* cadmium telluride (P63mc), Te-site As: ML-r2SCAN, against HSE06's band edges ionisation energy of the defect's deepest level with respect to the closer band edge 0.320 eV
* Rb3SmAs2S8 (C2/c), interstitial Co atom: ML-r2SCAN+rVV10, against HSE06's band edges (remark: 4f levels left out) ionisation energy of the defect's deepest level with respect to the closer band edge 1.16 eV
* scandium oxide (R-3c), interstitial Ni atom: ML-r2SCAN, against HSE06's band edges ionisation energy of the defect's deepest level with respect to the closer band edge 2.65 eV
* Bi8Se9S3 (P-1), interstitial Al: ML-r2SCAN+rVV10, against HSE06's band edges ionisation energy of the defect's deepest level with respect to the closer band edge 0.250 eV